These calculated values have been blurred a little, so none is exact

Compound	System	Theory	Remark	Pair binding energy (> 0 is attractive) for Fermi level at the host's own trapped hole's level [eV]
m-hafnium oxide	Sr substitutional on Hf neighboring a Ba substitutional on Hf	approximate HSE06	the host may rearrange around Ba_Hf–Sr_Hf(0); the host may rearrange around Ba_Hf(+1); a lower state of Ba_Hf(+1) may be missing; the host may rearrange around Sr_Hf(+2)	0.28